Estimated by a model fitted to DFT

At the ML-r²SCAN+rVV10 level, an I4<sub>1</sub>/amd Sn(110)/I4/mcm Nb<sub>5</sub>Ge<sub>3</sub>(110) junction shows a work of separation (WoS) of 2.72 J m⁻².
At the ML-r²SCAN+rVV10 level, a Cmcm YSi(010)/P6<sub>3</sub>/mmc Er(0001) junction shows a work of separation (WoS) of 1.97 J m⁻².
At the ML-r²SCAN+rVV10 level, a F-43m SiC(111)B/P-3m1 MgBe<sub>2</sub>N<sub>2</sub>(0001) junction shows a work of separation (WoS) of 2.43 J m⁻².
According to ML-r²SCAN+rVV10, AgMg(110) on top of FeB-type ZrSi(111) (remark: this method has passed no lab check, and failed one on pairs that react) has an interfacial cleavage energy of 2.08 J m⁻².
According to ML-r²SCAN+rVV10, P213 CoSi(100) on P4132 Nb3Al2C(100) has a work of separation (WoS) of 3.53 J m⁻².
According to ML-r²SCAN+rVV10, a P6<sub>3</sub>mc InN(11-20)/F-43m TiNiSn(100) junction has a work of separation (WoS) of 3.03 J m⁻².
According to ML-r²SCAN+rVV10, a Pm-3m YPt<sub>3</sub>(110)/Fm-3m NaF(100) junction (remark: this method failed a lab check: work of separation) has a work of separation (WoS) of 0.73 J m⁻².
At the ML-r²SCAN+rVV10 level, a F-43m CdS(111)A/P-3m1 MgI<sub>2</sub>(0001) junction shows a work of separation (WoS) of 0.27 J m⁻².
According to ML-r²SCAN+rVV10, an I4<sub>1</sub>md NbP(101)/P4/mmm CuAu(110) junction has a work of separation (WoS) of 3.05 J m⁻².
According to ML-r²SCAN+rVV10, a Pnma IrGe(011)/I4/mmm ZrH<sub>2</sub>(101) junction has a work of separation (WoS) of 2.72 J m⁻².
At the ML-r²SCAN+rVV10 level, a Fm-3m Co(111)/P4/mmm TiAl(110) junction shows a work of separation (WoS) of 4.08 J m⁻².
At the ML-r²SCAN+rVV10 level, a Pnma IrSi(011)/P-3m1 PtTe<sub>2</sub>(0001) junction shows a work of separation (WoS) of 1.02 J m⁻².